Estimates from a network trained on simulations for known or invented materials:

We ran ML-r2SCAN+rVV10 on LaSbSe [I4/mmm] and found that its reflectance at the local minimum of the reflection spectrum is 27 %.